* HfCu8Si3O16 (space group Cmcm): ML-HSE06, on the structure from r2SCAN0 electronic contribution to the relative permittivity at the HSE06 level 3.9